Machine-learning estimates, not calculations

{"formula": "MgO (100) (Fm-3m)/AlInAs2 (001) (P-4m2) [zincblende (100)] junction", "xc": "ML-predicted r2SCAN+rVV10", "separation work [J/m²]": 0.64}
{"formula": "P-6m2 MoP(10-10) on Pm-3m LaZn(100)", "xc": "ML-predicted r2SCAN+rVV10", "separation work [J/m²]": 3.25}
{"formula": "YSe (100) (Fm-3m)/Ta2AlC (0001) (P6_3/mmc) junction", "xc": "ML-predicted r2SCAN+rVV10", "separation work [J/m²]": 2.14}
{"formula": "MoO2 (100) (P2_1/c)/GaAs (110) (F-43m) junction", "xc": "ML-predicted r2SCAN+rVV10", "remark": "this method failed a lab check: work of separation", "separation work [J/m²]": 0.62}
{"formula": "SrRuO3 (010) (Pnma)/Rb2Se (110) (Fm-3m) junction", "xc": "ML-predicted r2SCAN+rVV10", "remark": "this method failed a lab check: work of separation", "separation work [J/m²]": 0.95}
{"formula": "Fm-3m CdF2(111) on Pm-3m CsHgF3(100)", "xc": "ML-predicted r2SCAN+rVV10", "separation work [J/m²]": 0.64}
{"formula": "LaFeO3 (100) (Pnma)/BaTiO3 (110) (P4mm) junction", "xc": "ML-predicted r2SCAN+rVV10", "separation work [J/m²]": 2.86}
{"formula": "CuAlSe2 (110) (I-42d)/Cu2SnS3 (010) (Cc) junction", "xc": "ML-predicted r2SCAN+rVV10", "separation work [J/m²]": 1.37}
{"formula": "CoAl (110) on a Cu2O (111) substrate", "xc": "ML-predicted r2SCAN+rVV10", "remark": "this method failed a lab check: a work of adhesion's change between two substrates", "ideal work of separation (W_sep) [J/m²]": 2.4}
{"formula": "GdSb (100) (Fm-3m)/CdAs2O6 (10-12) (P-31m) junction", "xc": "ML-predicted r2SCAN+rVV10", "remark": "this method failed a lab check: work of separation", "separation work [J/m²]": 1.89}
{"formula": "Ti2GaC (0001) (P6_3/mmc)/MoTe2 (001) (P2_1/m) junction", "xc": "ML-predicted r2SCAN+rVV10", "separation work [J/m²]": 2.35}
{"formula": "InS (010) (Pnnm)/Nd2O3 (0001) (P-3m1) junction", "xc": "ML-predicted r2SCAN+rVV10", "separation work [J/m²]": 0.81}
{"formula": "Mg (10-11) (P6_3/mmc)/AuBr (001) (P4_2/ncm) junction", "xc": "ML-predicted r2SCAN+rVV10", "remark": "this method failed a lab check: work of separation", "separation work [J/m²]": 0.78}
{"formula": "Pt2Ge (11-21) (P-62m)/Zr (10-11) (P6_3/mmc) junction", "xc": "ML-predicted r2SCAN+rVV10", "separation work [J/m²]": 4.4}
{"formula": "PtCoO2 (11-20) (R-3m)/Al (100) (Fm-3m) junction", "xc": "ML-predicted r2SCAN+rVV10", "separation work [J/m²]": 3.43}
{"formula": "SrO (100) (Fm-3m)/VFeSb (100) (F-43m) junction", "xc": "ML-predicted r2SCAN+rVV10", "separation work [J/m²]": 1.21}
{"formula": "LaPt2 (110) (Fd-3m)/Sb2S3 (100) (Pnma) junction", "xc": "ML-predicted r2SCAN+rVV10", "remark": "this method failed a lab check: work of separation", "separation work [J/m²]": 1.72}
{"formula": "Ta3B2 (100) (P4/mbm)/BaTiO3 (100) (P4mm) junction", "xc": "ML-predicted r2SCAN+rVV10", "remark": "this method failed a lab check: work of separation", "separation work [J/m²]": 3}
{"formula": "Zr5Al3C (10-10) (P6_3/mcm)/YbSi2 (10-11) (P6/mmm) junction", "xc": "ML-predicted r2SCAN+rVV10", "separation work [J/m²]": 2.08}
{"formula": "GaSb (110) (F-43m)/LiCl (100) (Fm-3m) junction", "xc": "ML-predicted r2SCAN+rVV10", "separation work [J/m²]": 0.21}
{"formula": "ScB12 (110) (Fm-3m)/CeO2 (110) (Fm-3m) junction", "xc": "ML-predicted r2SCAN+rVV10", "remark": "this method failed a lab check: work of separation", "separation work [J/m²]": 2.73}
{"formula": "P-3m1 PtTe2(0001) on P6/mmm LaZn5(0001)", "xc": "ML-predicted r2SCAN+rVV10", "separation work [J/m²]": 1.17}
{"formula": "HfRu (111) (Pm-3m)/Sn2S3 (101) (Pnma) junction", "xc": "ML-predicted r2SCAN+rVV10", "remark": "this method failed a lab check: work of separation", "separation work [J/m²]": 2.43}
{"formula": "CaTi2O4 (001) (Cmcm)/BN (0001) (P6_3/mmc) junction", "xc": "ML-predicted r2SCAN+rVV10", "remark": "this method failed a lab check: work of separation", "separation work [J/m²]": 0.75}